Calculated results with some random noise added

Crystal  Symmetry  System  Functional  Remark  Result
Al2O3  C2/m  interstitial Au, q = -1, θ-phase  approximate r2SCAN  In r2SCAN a form with the displaced host atom further from the guest, or the host further rearranged, lies up to 0.5 eV below the lowest compact form  activation energy for migration (along [0 1 0]) 0.94 eV
La2O3  P-3m1  diffusing Pt interstitials [0], hexagonal  approximate r2SCAN  -  migration energy (within the (0 0 1) plane) 0.82 eV
ZnS  -  S-site N with an adjacent S vacancy with charge -1, zinc-blende  approximate HSE06  The lowest form's or the saddle's largest moves, in the smaller cell and then in HSE06, add up to over 0.8 Å, so HSE06's value is less sure  activation energy for migration (in all three dimensions) 3.31 eV
AlN  -  Ga_Al + V_Al complex [-3], wurtzite  approximate r2SCAN  -  long-range migration barrier (within the (0 0 1) plane) 2.3 eV
YF3  Pnma  Ge on interstitial sites carrying total charge +4, orthorhombic  approximate HSE06  -  energy barrier for diffusion (excluding formation) (along [0 1 0]) 2.11 eV
gallium antimonide  -  vanadium interstitial migration, +2 charge state, unpaired electrons: 3  approximate r²SCAN  -  Em (3D) 0.67 eV
rutile SnO2  -  interstitial Na atom carrying total charge +1  approximate r2SCAN  -  migration barrier (along [0 0 1]) 0.46 eV